Rough figures, taken from calculations and perturbed at random

crystal	space group	system	functional	remark	result
zinc-blende ZnTe	-	Al on the Zn sublattice directly beside the H_i defect	approximate HSE06	-	binding energy for E_F pinned at the conduction band's bottom 0.77 eV
wurtzite AlN	-	first-neighbour pair formed by one Ga atom in place of a host Al atom and Ti at a site normally held by Al	approximate HSE06	-	energy of the 0/-1 transition above the valence band top 4.91 eV
Hf0.5Zr0.5O2 in hafnia's polar orthorhombic form, with Hf and Zr in alternate (001) planes	-	W-on-Hf substitution paired with a vacant Zr site at nearest-neighbour distance	approximate HSE06	v_Zr can rearrange into a lower defect; a level of W_Hf–v_Zr may be missing	binding energy associated with W_Hf(+1) + v_Zr(-4) → W_Hf–v_Zr(-3) 1.07 eV
beta-Ga2O3	C2/m	Be on Ga's site next to Cl on O's site	approximate HSE06	-	complex binding energy, Be_Ga(+1) + Cl_O(+1) → Be_Ga–Cl_O(+2) 0.69 eV
InGaZnO4	P2/m	Li in place of one Zn atom paired with Si at a Ga site, an ordered alloy	approximate HSE06	-	binding energy of the complex formed via Li_Zn(0) + Si_Ga(+1) → Li_Zn–Si_Ga(+1) 0.87 eV
In0.5Ga0.5As, with In and Ga in alternate (001) planes (the real alloy is mostly random)	-	Si on the Ga site next to substitutional Te on the As sublattice	approximate HSE06	-	fixed-charge binding energy for Si_Ga(+1) + Te_As(+1) → Si_Ga–Te_As(+2) -0.46 eV
bixbyite In2O3	-	single In vacancy paired with Ti occupying one In site at nearest-neighbour distance	approximate HSE06	the host may rearrange around Ti_In–v_In(+2); the host may rearrange around v_In(+1)	energy released by the reaction Ti_In(+1) + v_In(+1) → Ti_In–v_In(+2) 0.22 eV
wurtzite GaN	-	Sc_Ga substitution beside substitutional O on the N sublattice	approximate HSE06	-	binding energy at E_F = the conduction band's bottom 0.63 eV
zinc-blende CdTe	-	Ag at a site normally held by Cd paired with the Cd monovacancy at nearest-neighbour distance	approximate HSE06	Ag_Cd–v_Cd can rearrange into a lower defect	neutral binding energy 0.53 eV
diamond cubic Si	Fd-3m	complex of phosphorus at a silicon site and a silicon vacancy	approximate HSE06	the host may rearrange around v_Si(-2)	pair binding energy at total charge -1 1.69 eV
cubic GaAs	-	Si_As-V_As pair	approximate HSE06	v_As can rearrange into a lower defect	binding energy for Si_As(-1) + v_As(-1) → Si_As–v_As(-2) 0.01 eV
monoclinic HfO2	-	Ba_Hf substitution next to a Nb_Hf substitution	approximate HSE06	-	binding energy of the complex formed via Ba_Hf(-2) + Nb_Hf(-1) → Ba_Hf–Nb_Hf(-3) -0.5 eV
anatase TiO2	-	fluorine in place of one oxygen atom next to a vacancy on the oxygen site	approximate HSE06	-	binding energy associated with F_O(+1) + v_O(+2) → F_O–v_O(+3) 0.07 eV
zinc-blende AlAs	-	-2 state of the S_As-V_As pair	approximate r2SCAN	-	energy barrier for diffusion (excluding formation) (in all three dimensions) 2.87 eV
SiC	-	vacancy-mediated N_C (V_C partner) with charge +2, 4H, unpaired electrons: 1	approximate HSE06	-	migration barrier (within the (0 0 1) plane) 4.25 eV
hexagonal La2O3	-	Zn atom at an interstitial site carrying total charge +2	approximate r2SCAN	The lowest form's or the saddle's largest moves, in the smaller cell and then in HSE06, add up to over 0.8 Å, so HSE06's value is less sure	long-range migration barrier (within the (0 0 1) plane) 0.63 eV
hafnon, HfSiO4	-	N_O-N_O pair	approximate HSE06	the host may rearrange around N_O–N_O(+3); N_O(+5) may not be converged; the host may rearrange around N_O(+5)	binding energy with the Fermi level at the valence band's top -3.38 eV
rock-salt MgO	-	H_i defect paired with the Ga-on-Mg substitution at nearest-neighbour distance	approximate HSE06	-	ε(0/-2) − E_V 6.38 eV
zinc-blende InP	-	Zr_In bound to a nearest-neighbour In vacancy in charge state -2	approximate HSE06	-	long-range migration barrier (in all three dimensions) 1.87 eV
zinc-blende GaSb	-	empty Ga lattice site immediately neighbouring a single Sb vacancy	approximate HSE06	v_Sb can rearrange into a lower defect	neutral-state association energy 2.53 eV
TiSi2	Fddd	Mo_Ti bound to a nearest-neighbour Ti vacancy, C54	approximate r2SCAN	In r2SCAN the search met a form with two or more host atoms on other elements' sites, 1.2 eV under the path's top	migration barrier (in all three dimensions) 4.98 eV
Y2O3	-	Pd_i [0], bixbyite	approximate HSE06	-	hopping barrier for long-range diffusion (in all three dimensions) 0.53 eV
β-Si3N4	-	Hf on Si's site next to Si on N's site	approximate HSE06	Hf_Si–Si_N(+4) may not be converged	binding energy at E_F = the valence band's top 3.81 eV
SrTiO3	I4/mcm	S interstitial [0], tetragonal	approximate HSE06	-	diffusion barrier (in all three dimensions) 0.79 eV
Ni	Fm-3m	Pt_Ni–V_Ni complex, fcc	approximate r2SCAN	-	migration enthalpy (in all three dimensions) 1.61 eV
α-quartz SiO2	-	C on O's site next to interstitial Cu	approximate HSE06	C_O–Cu_i(+3) may not be converged; the host may rearrange around C_O–Cu_i(+3)	binding energy (positive if they attract) (C_O(+2) + Cu_i(+1) → C_O–Cu_i(+3)) -1.86 eV
rhombohedral YOF	-	mobile interstitial Co carrying total charge +1, unpaired electrons: 2	approximate r2SCAN	In r2SCAN the search met a form with two or more host atoms on other elements' sites, 1.6 eV under the path's top	activation energy for migration (within the (0 0 1) plane) 1.96 eV
monoclinic ZrO2	P21/c	Sr on Zr's site next to a vacancy of O	approximate HSE06	-	transition level below conduction band (0/-1) 0.88 eV
cubic BAs	F-43m	silicon atom occupying an arsenic site beside a silicon atom occupying an arsenic site	approximate HSE06	-	complex binding energy, Si_As(-1) + Si_As(-1) + h⁺ → Si_As–Si_As(-1) -0.19 eV
α-Al2O3	-	N_O-N_O complex	approximate HSE06	-	transition level above valence band (0/-1) 3.53 eV
Cu2O	Pn-3m	one H atom in an interstitial position next to interstitial H	approximate HSE06	-	binding energy (positive if they attract) (Fermi level at mid-gap) 1.48 eV
2H-MoS2	P63/mmc	N_S-O_S pair	approximate HSE06	N_S–O_S(0) has its parts in two layers	stabilization energy of the pair in N_S(0) + O_S(0) → N_S–O_S(0) -0.01 eV